Estimated by a model fitted to DFT

Crystal	Method	Remark	Work of separation [J m-2]
tetragonal Nb₅Ge₃(110) on cubic CdSe(110)	ML-predicted r²SCAN+rVV10	this method failed a lab check: work of separation	1.99
trigonal SiO₂(10-11) on cubic Rb₂Se(110)	ML-predicted r²SCAN+rVV10	-	1.24